Surrogate-model predictions

magnesium pyrovanadate (001) covered by bismuth dioxide (111) | ML-predicted r²SCAN+rVV10 | ideal work of separation (W_sep) 1.21 J/m²
lanthanum copper oxysulfide (101) covered by Ta₂Ni(101) | ML-predicted r²SCAN+rVV10 (remark: this method failed a lab check: work of separation) | ideal work of separation (W_sep) 2.62 J/m²
tin dioxide (101) covered by Ba₃As₂O₈(0001) | ML-predicted r²SCAN+rVV10 | ideal work of separation (W_sep) 0.61 J/m²
silicon carbide (100) (F4̄3m) covered by thorium disulfide (100) | ML-predicted r²SCAN+rVV10 | ideal work of separation (W_sep) 3.18 J/m²
SrVO₃(110)–calcium(001) interface | ML-predicted r²SCAN+rVV10 (remark: this method has passed no lab check, and failed one on pairs that react) | separation work 1.78 J/m²
Fm-3m LaH2(111) on C2/m Ni3Sn4(001) | ML-predicted r²SCAN+rVV10 | ideal work of separation (W_sep) 1.72 J/m²
I-42d CuGaS2(110) on Pm-3m LaAlO3(110) | ML-predicted r²SCAN+rVV10 | ideal work of separation (W_sep) 1.33 J/m²
TiIr₃(111) covered by triiron silicide (111) | ML-predicted r²SCAN+rVV10 | ideal work of separation (W_sep) 4.67 J/m²
sodium chloride (110) covered by cobalt distannide (100) | ML-predicted r²SCAN+rVV10 (remark: this method failed a lab check: work of separation) | ideal work of separation (W_sep) 0.31 J/m²
zinc diarsenide (100) covered by lanthanum oxysulfide (011̄1) | ML-predicted r²SCAN+rVV10 | ideal work of separation (W_sep) 0.52 J/m²
R32 Ni3S2(10-11) on Fm-3m Cu(111) | ML-predicted r²SCAN+rVV10 | ideal work of separation (W_sep) 1.95 J/m²
Bi₂GeO₅(100) covered by Pd₄Se(100) | ML-predicted r²SCAN+rVV10 (remark: this method failed a lab check: work of separation) | ideal work of separation (W_sep) 1.62 J/m²
CoGa₃(001) covered by erbium antimonide (100) | ML-predicted r²SCAN+rVV10 | ideal work of separation (W_sep) 1.91 J/m²
indium nitride (0001)A covered by cubic zirconia(111) | ML-predicted r²SCAN+rVV10 | ideal work of separation (W_sep) 1.74 J/m²
zirconium silicon selenide (001) covered by niobium carbide (100) | ML-predicted r²SCAN+rVV10 | ideal work of separation (W_sep) 0.7 J/m²
LiAlSi(100) covered by silver(100) | ML-predicted r²SCAN+rVV10 (remark: this method failed a lab check: work of separation) | ideal work of separation (W_sep) 2.01 J/m²